Properties predicted by machine learning for possibly hypothetical materials (not calculations):

- tetragonal Ba2ZnN2 (101)/α-ZnAl2S4 (111) heterointerface: ML-r²SCAN+rVV10 with HSE06 band edges barrier height for holes going from Ba2ZnN2 to ZnAl2S4 1.37 eV